Task: estimate the ML-DFT (r2SCAN) result for K₂LiAlSi₃H₁₂ (P4̄).
Answer: static permittivity 7

Q: What does ML-DFT (r2SCAN) give for NaGaH₃ (P2₁/c)?
A: The energy of formation is -0.2 eV per atom.